Task: estimate the ML-r²SCAN result for LaYIn4Cu8Ni8 (Amm2).
Answer: universal anisotropy index 0.155

Task: estimate the ML-r²SCAN result for Y3Ir3Al (Cmcm).
Answer: reflectance (450 nm) 45.1 %

Q: What does ML-r²SCAN give for CoCaN3 (C2/m)?
A: The vibrational free energy (200 K) is 67.4 meV/atom.

Q: What does ML-r²SCAN give for Ag4MgSr2Ge3 (P-4m2)?
A: The unscreened plasma energy of free electrons is 4.47 eV.

Task: estimate the ML-r²SCAN result for ThCoNi (Imma).
Answer: magnetisation 0.009 T

Q: What does ML-r²SCAN give for BiAu2Sr5 (I4/mcm)?
A: The elastic constant (C33) is 38 GPa.

Q: What does ML-r²SCAN+rVV10 shifted to the HSE06 gap give for MgCaAsI (R-3m)?
A: The efficiency of an ideal solar cell 0.5 μm thick by direct absorption is 2.1 %.

Task: estimate the ML-r²SCAN result for Cu6K2N9 (P-62m).
Answer: volume 14.6 Å³/atom

Q: What does ML-r²SCAN+rVV10 give for C7H9CuCr3N5O10 (P21/m)?
A: The distance to the next valence band of its spin is 0.011 eV.

Q: What does ML-r²SCAN+rVV10 give for B16H20Ni3N14O12 (P-1)?
A: The hydrostatic bulk modulus is 33 GPa.

Q: What does ML-r²SCAN give for Ho4Na5Si4O16F (I-4) (remark: 4f levels left out)?
A: The estimated least direct gap is 5.68 eV.

Q: What does ML-r²SCAN give for CuK2F5 (P4/mmm)?
A: The electron mass (along c) is 1.01 m_e.